Estimates for ideal, clean interfaces

When hexagonal SrAgP(10-12) covered by orthorhombic Cu3Sn(001) is calculated with ML-r2SCAN+rVV10 (remark: this method failed a lab check: work of separation), the work of separation is 1.4 J m-2.